Machine-learning estimates, not calculations

Within ML-HSE06, the Pt_Si substitutional defect and Si at an interstitial site side by side in silicon is found to have a stabilization energy of the pair in Pt_Si(0) + Si_i(+2) → Pt_Si–Si_i(+2) of 1.85 eV.